Estimates for ideal, clean interfaces

Compound & Method & Interfacial work of separation [J m-2] \\
\hline
orthorhombic LaCrO3(001) on top of rhombohedral ZnSnO3(11-20) & ML-predicted r2SCAN+rVV10 & 3 \\
CuS(0001) (P6$_{3}$/mmc) on top of NiSi(011) (Pnma) & ML-predicted r2SCAN+rVV10 & 1.79 \\